Estimated by a model fitted to DFT

Task: estimate the ML-predicted HSE06 result for interstitial Cu next to interstitial Hf in monoclinic HfO2 (remark: shallow levels aren't counted).
Answer: transition level above valence band (+1/0) 4.71 eV

Task: estimate the surrogate HSE06 result for Al on Si's site next to interstitial Be in 4H-SiC (remark: shallow levels aren't counted).
Answer: transition level above valence band (+1/-1) 2.67 eV